Machine-learning estimates, not calculations

1. TaN (10-10) (P-6m2) on a cubic YSe (100) substrate: ML-r2SCAN+rVV10 W_sep 1.88 J/m²
2. Pm-3m ScPd3(111) on P63/mmc Ru(0001): ML-r2SCAN+rVV10 W_sep 3.99 J/m²
3. P42/mnm IrO2(110) on Cmce Ba2PdF6(100): ML-r2SCAN+rVV10 (remark: this method failed a lab check: work of separation) W_sep 2.2 J/m²
4. Fm-3m VH2(110) on Fddd Ag2SO4(011): ML-r2SCAN+rVV10 (remark: this method failed a lab check: work of separation) W_sep 1.63 J/m²
5. P-3m1 Pr2O2S(01-11) on P63mc ZnO(11-20): ML-r2SCAN+rVV10 W_sep 1.26 J/m²
6. tetragonal HfSiS (001) on a cubic FeNi3 (111) substrate: ML-r2SCAN+rVV10 W_sep 1.96 J/m²
7. cubic YSe (100) on a wurtzite CuI (10-10) substrate: ML-r2SCAN+rVV10 (remark: this method failed a lab check: work of separation) W_sep 0.54 J/m²
8. hcp Lu (10-11) on a cubic Si (111) substrate: ML-r2SCAN+rVV10 (remark: this method failed a lab check: work of separation) W_sep 3.47 J/m²
9. hexagonal Dy (10-10) on a rhombohedral SrZrN2 (10-14) substrate: ML-r2SCAN+rVV10 (remark: this method failed a lab check: work of separation) W_sep 1.58 J/m²
10. hexagonal Be (10-10) on a tetragonal PbTiO3 (100) substrate: ML-r2SCAN+rVV10 (remark: this method failed a lab check: work of separation) W_sep 1.85 J/m²
11. hexagonal CdS (10-10) on a cubic NaBr (100) substrate: ML-r2SCAN+rVV10 W_sep 0.3 J/m²
12. rhombohedral RbTbSe2 (10-11) on a rhombohedral RbSmSe2 (10-11) substrate: ML-r2SCAN+rVV10 W_sep 0.7 J/m²
13. hexagonal Ru (0001) on a tetragonal Ta2B (211) substrate: ML-r2SCAN+rVV10 W_sep 5.72 J/m²
14. rock-salt NdS (100) on a cubic YMg (110) substrate: ML-r2SCAN+rVV10 W_sep 1.19 J/m²
15. fcc Ag (100) on a monoclinic Gd3BiO3 (20-1) substrate: ML-r2SCAN+rVV10 (remark: this method failed a lab check: work of separation) W_sep 1.73 J/m²
16. Pnma PdSi(101) on Pmc21 AlInN2(110) [wurtzite (10-10)]: ML-r2SCAN+rVV10 (remark: this method failed a lab check: work of separation) W_sep 2 J/m²
17. Fm-3m Al(110) on R-3m CuRhO2(01-12): ML-r2SCAN+rVV10 (remark: this method failed a lab check: work of separation) W_sep 2.65 J/m²
18. P-3m1 Ni2In3(10-10) on Fm-3m Rb2TeCl6(100): ML-r2SCAN+rVV10 (remark: this method failed a lab check: work of separation) W_sep 0.34 J/m²
19. orthorhombic Ru2Si (010) on a pyrite-type PdAs2 (110) substrate: ML-r2SCAN+rVV10 W_sep 2.62 J/m²
20. P63/mmc Cr2AlC(0001) on Pm-3m TbZn(100): ML-r2SCAN+rVV10 W_sep 4.01 J/m²
21. Pbam Ru5Si3(110) on P63mc PbI2(0001) [4H polytype]: ML-r2SCAN+rVV10 (remark: this method failed a lab check: work of separation) W_sep 0.87 J/m²
22. hexagonal MoC (10-10) on a fcc Ac (111) substrate: ML-r2SCAN+rVV10 W_sep 3.44 J/m²
23. CsCl-type HoHg (111) on an α-Ga (100) substrate: ML-r2SCAN+rVV10 W_sep 2.19 J/m²
24. L21 Co2FeAl (111) on a cubic Si (111) substrate: ML-r2SCAN+rVV10 (remark: this method failed a lab check: work of separation) W_sep 4.4 J/m²